crystal & space group & method & predicted energy band gap [eV] \\
\hline
vivianite-type Mg$_{3}$(PO$_{4}$)$_{2}$·8H$_{2}$O & - & ML-HSE06 hybrid DFT & 7.05 \\
Bi$_{7}$Mn$_{3}$Sr$_{2}$O$_{23}$ & #194 & ML-HSE06 hybrid DFT & 1.53 \\